{"formula": "TiH2(101) [I4/mmm]/Y2MoO6(100) [C2/c]", "xc": "ML-r2SCAN+rVV10 with HSE06 band edges", "remark": "this method failed a lab check", "electron barrier [eV]": 0.44}
{"formula": "Ba2YBO5", "sg": "Cmc21", "xc": "ML-r2SCAN+rVV10", "remark": "without LO-TO splitting", "top optical phonon [cm-1]": 1177}
{"formula": "SrPtO3", "sg": "Pnma", "case": "Pt and Sr on each other's sites, charge: 0", "xc": "ML-r²SCAN", "energy to exchange two nearby atoms [eV]": 4.33}
{"formula": "Sn18.3Ga9Zn5.2Al4.9O62.6 glass", "xc": "ML-r2SCAN+rVV10", "remark": "a learned potential made the glass", "formation energy [eV/atom]": -1.96}